## Hg0.6875Cd0.3125Te/Zn0.1875Cd0.6875Mg0.125Te interface on a (110) CdTe substrate
ML-HSE06 + spin-orbit coupling results
remark: this method failed a lab check
CBO (Zn0.1875Cd0.6875Mg0.125Te relative to Hg0.6875Cd0.3125Te): 0.93 eV

## In0.4375Al0.125Ga0.4375As/In0.0625Al0.9375As on GaSb(001)
ML-HSE06 + spin-orbit coupling results
remark: this method failed a lab check
CBO (In0.0625Al0.9375As relative to In0.4375Al0.125Ga0.4375As): 0.60 eV

## Si0.09375Ge0.90625/In0.125Ga0.875As on GaAs(001)
ML-HSE06 + spin-orbit coupling results
remark: this method failed a lab check
CBO (In0.125Ga0.875As relative to Si0.09375Ge0.90625): -0.15 eV

## In0.4375Ga0.5625Sb/Al0.625Ga0.375As0.375Sb0.625 interface on a (001) GaSb substrate
ML-HSE06 + spin-orbit coupling results
remark: this method failed a lab check
CBO (Al0.625Ga0.375As0.375Sb0.625 relative to In0.4375Ga0.5625Sb): 0.35 eV

## Si0.6875Ge0.3125/In0.5Ga0.5P on Ge(110)
ML-HSE06 + spin-orbit coupling results
remark: this method failed a lab check
CBO (In0.5Ga0.5P relative to Si0.6875Ge0.3125): 0.41 eV

## GaSb/Al0.3125Ga0.6875As0.75Sb0.25 on In0.555Ga0.445As(110)
ML-HSE06 + spin-orbit coupling results
remark: this method failed a lab check
CBO (Al0.3125Ga0.6875As0.75Sb0.25 relative to GaSb): -0.24 eV

## In0.5Ga0.5As/GaAs interface on a (001) InP substrate
ML-HSE06 + spin-orbit coupling results
remark: this method failed a lab check
CBO (GaAs relative to In0.5Ga0.5As): 0.21 eV

## GaAs0.875Sb0.125/In0.6875Al0.1875Ga0.125P interface on a (001) GaAs substrate
ML-HSE06 + spin-orbit coupling results
remark: this method failed a lab check
CBO (In0.6875Al0.1875Ga0.125P relative to GaAs0.875Sb0.125): 0.20 eV

## Hg0.125Zn0.875S0.1875Se0.8125/AlAs on In0.5Al0.5As(001)
ML-HSE06 + spin-orbit coupling results
remark: this method failed a lab check
CBO (AlAs relative to Hg0.125Zn0.875S0.1875Se0.8125): 0.40 eV

## In0.375Ga0.625As/In0.875Al0.125As0.625Sb0.375 interface on a (001) InP substrate
ML-HSE06 + spin-orbit coupling results
remark: this method failed a lab check
CBO (In0.875Al0.125As0.625Sb0.375 relative to In0.375Ga0.625As): 0.17 eV

## CdSe0.375Te0.625/Zn0.1875Cd0.8125Se0.25Te0.75 interface on a (001) InAs substrate
ML-HSE06 + spin-orbit coupling results
remark: this method failed a lab check
CBO (Zn0.1875Cd0.8125Se0.25Te0.75 relative to CdSe0.375Te0.625): 0.19 eV

## In0.9375Al0.0625P/GaAs0.75Sb0.25 interface on a (001) InP substrate
ML-HSE06 + spin-orbit coupling results
remark: this method failed a lab check
CBO (GaAs0.75Sb0.25 relative to In0.9375Al0.0625P): -0.13 eV